Estimated by a model fitted to DFT

cubic TiW (100) [bcc (100)] on an orthorhombic CaPtO3 (001) substrate
functional: estimated r²SCAN+rVV10
remark: this method failed a lab check: work of separation
work of separation: 4.99 J/m^2

tetragonal K2PdCl4 (001) on a cubic PbS (110) substrate
functional: estimated r²SCAN+rVV10
work of separation: 0.37 J/m^2

trigonal HfTe2 (0001) on a monoclinic PbTi3O7 (001) substrate
functional: estimated r²SCAN+rVV10
remark: this method failed a lab check: work of separation
work of separation: 0.46 J/m^2

cubic Sr3BiN (100) on an orthorhombic NaMgF3 (010) substrate
functional: estimated r²SCAN+rVV10
work of separation: 1.01 J/m^2

hexagonal MgB2 (0001) on a rhombohedral SrSn2As2 (0001) substrate
functional: estimated r²SCAN+rVV10
work of separation: 1.59 J/m^2

tetragonal AgInSe2 (101) on a trigonal MgCl2 (0001) substrate
functional: estimated r²SCAN+rVV10
work of separation: 0.15 J/m^2

Cu3Au(111) on V-ended SrVO3(001) (cubic perovskite structure)
functional: estimated r²SCAN+rVV10
remark: this method has passed no lab check, and failed one on pairs that react
work of separation: 1.19 J/m^2

monoclinic Ni3Sn4 (001) on a cubic Co2MnGa (111) substrate
functional: estimated r²SCAN+rVV10
work of separation: 3.43 J/m^2

cubic Rb2SnCl6 (110) on a monoclinic ZrS3 (001) substrate
functional: estimated r²SCAN+rVV10
work of separation: 0.18 J/m^2

hexagonal Ru (10-11) on a rhombohedral ZnSnF6 (01-12) substrate
functional: estimated r²SCAN+rVV10
remark: this method failed a lab check: work of separation
work of separation: 0.7 J/m^2

cubic Rh (111) on a tetragonal Nb5Te4 (110) substrate
functional: estimated r²SCAN+rVV10
work of separation: 2.48 J/m^2

cubic HfRu (110) on a cubic ScPd3 (110) substrate
functional: estimated r²SCAN+rVV10
work of separation: 4.06 J/m^2